Within an ML model of a dielectric-dependent hybrid + SOC, the β-Al1.5In0.25Ga0.25O3/β-(Al0.625Ga0.375)2O3 heterojunction on a (001) β-Al0.5In0.25Ga1.25O3 substrate (remark: this method failed a lab check) is found to have an electron barrier from the first layer into the second of 0.19 eV.
The (100) face of B2Te2S in C2/m, monoclinic (from the bulk band edges) was studied in ML-r²SCAN+rVV10, where its ionization potential equals 4.94 eV.
Within ML-DFT (r2SCAN), Ti4GeSe2S6 in R-3m, rhombohedral is found to have a resistivity at 300 K of 126 μΩ cm.
BeGdRb2Cs2F9 in I4/m, tetragonal was studied in ML-DFT (r2SCAN), where its hole mass equals 24.9 m_e.
Substitutional nitrogen on the selenium site in GeAsSe in C2/m, monoclinic was studied in ML-r²SCAN+rVV10 with HSE06 band edges (remark: further charges may be stable), where its transition level above valence band (0/-1) equals 0.33 eV.
Within ML-r²SCAN+U+rVV10, NaGeI5 in P-1, triclinic is found to have a formation energy of -0.59 eV/atom.
BiLa5S5 in P-3m1, trigonal was studied in ML-DFT (r2SCAN), where its resistivity at 300 K equals 50 μΩ cm.
Within ML-hybrid DFT (HSE06), Ac3Si6N11 in P4bm, tetragonal is found to have an estimated band gap of 4.39 eV.
HfTeS4 in I4mm was studied in ML-hybrid DFT (HSE06), where its electronic permittivity equals 10.4.
Within ML-DFT (r2SCAN), the a-HfSiO4–Ba3N interface (remark: a learned potential made the glass) is found to have a unrelaxed work of separation of 2.43 J/m².
Within ML-PBE0, barium yttrium oxide in Cmcm, orthorhombic is found to have an electronic permittivity of 3.71.
the InAsP (P content 37.5%)/AlAsSb (Sb content 31.25%) heterojunction on a (001) InP substrate was studied in ML-HSE06 + SOC (remark: this method failed a lab check), where its hole barrier from the first layer into the second equals 0.05 eV.
Pb6Bi2CuMnS7 in R-3m, rhombohedral was studied in ML-hybrid DFT (HSE06), where its estimated band gap equals 0.00 eV.
Within an ML model of the study of adsorption in HSE06 (starting from r²SCAN's structures), the (103) face of Fe2NdP2 in I4/mmm, tetragonal is found to have an adsorption energy of H by HSE06 of -0.09 eV.
Within ML-DFT (r2SCAN), a film of Co on Si(111), with interfacial Sb is found to have an interface energy of 0.65 J/m².
the PdTe2/monolayer SnSe contact was studied in ML-r²SCAN+rVV10 with HSE06 band edges (remark: this method failed a lab check), where its electron barrier equals 1.09 eV.
MgRa2Ni in P4/mmm, tetragonal was studied in ML-r²SCAN+rVV10, where its bulk modulus equals 17.9 GPa.
titanium monosilicide in F-43m, cubic was studied in ML-HSE06+D3 (remark: without LO-TO splitting), where its highest zone-center phonon equals 377 cm-1.
Cu3In3Ca2 in C222, orthorhombic was studied in ML-DFT (r2SCAN), where its plasma frequency equals 5.00 eV.
Within ML-DFT (r2SCAN), the (011) face of Zn5Mg2 in C2/c, monoclinic is found to have a work function of 4.02 eV.
Within ML-r²SCAN+U, a neutral copper-site vacancy in MnCuLa2O6 in R-3, rhombohedral (Cu-rich limit) is found to have a formation energy of 2.31 eV.
Within ML-r²SCAN+rVV10 with HSE06 band edges, Fd-3m CoCr2O4(110) on Fd-3m Si(110) is found to have a valence offset (film less substrate) of -1.73 eV.
Within ML-r²SCAN with HSE06 band edges, a film of Ca2N on AlN(000-1) (remark: this method failed a lab check) is found to have an electron barrier of 3.22 eV.
The (01-12) face of InYF6 in R-3, rhombohedral (from the bulk band edges) was studied in ML-hybrid DFT (HSE06), where its ionization potential equals 11.69 eV.
Within ML-r²SCAN+rVV10 with HSE06 band edges, the NiSi2(110)/monolayer Bi2Se3 contact (remark: this method failed a lab check) is found to have an electron barrier of -0.69 eV.
AuYF6 in Cmme, orthorhombic was studied in ML-DFT (r2SCAN), where its hole mass equals 4.0 m_e.
The (112) face of CoScSi in Pnma, orthorhombic was studied in ML-DFT (r2SCAN), where its surface energy equals 1.91 J/m2.
The (20-25) face of Ir3FeSm2 in R-3m, rhombohedral was studied in ML-DFT (r2SCAN), where its work function equals 3.40 eV.
Within ML-hybrid DFT (HSE06), substitutional nitrogen on the oxygen site in Ba2CaB2O6 in C2/m, monoclinic (remark: further charges may be stable) is found to have a transition level above valence band (0/-1) of 2.78 eV.
MnO(OH)·H2O in P1 was studied in ML-r²SCAN+U (remark: without LO-TO splitting), where its highest zone-center phonon equals 3662 cm-1.
Within ML-DFT (r2SCAN), TcCaO4 in I41/a, tetragonal is found to have a static dielectric constant of 13.9.
amorphous Sn45Pb31B24 oxide was studied in ML-DFT (r2SCAN) (remark: a learned potential made the glass), where its static dielectric constant equals 14.7.